These calculated values have been blurred a little, so none is exact.

Modelling Be replacing Ga neighboring As replacing N (Be(Ga)–As(N)) in hexagonal GaN (remark: As_N–Be_Ga can rearrange into a lower defect) with approximate HSE06, one finds that the binding energy (positive if they attract) (between neutral defects) is about 1.8 eV.
With approximate HSE06, the binding energy (positive if they attract) (between neutral defects) for O on C's site next to O on C's site in 4H-SiC (P63mc) is about 1.0 eV.
In the approximate HSE06 description of Si replacing Al neighboring O replacing N (Si(Al)–O(N)) in 2H-AlN, the binding energy (positive if they attract) (between neutral defects) is 2.1 eV.
Evaluating the binding energy (positive if they attract) (between neutral defects) for a vacancy of O next to interstitial H in alpha-SnO (P4/nmm) (remark: the atom fills the vacancy) with approximate HSE06 gives 1.72 eV.
[approximate HSE06] The binding energy (positive if they attract) (between neutral defects) for Al on Si's site next to interstitial Cu in diamond cubic Si (Fd-3m) is about 1.57 eV.
Here the binding energy (positive if they attract) (between neutral defects) for Be at a substitutional site neighboring Be at a substitutional site (Be(C)–Be(C)) in cubic diamond (C) is given by approximate HSE06 as about 3.68 eV.
For a system consisting of an interstitial H atom neighboring Ca replacing Hf (H(i)–Ca(Hf)) in monoclinic HfO2 (remark: the host may rearrange around Ca_Hf(0)), the approximate HSE06 binding energy (positive if they attract) (between neutral defects) is about 4.7 eV.
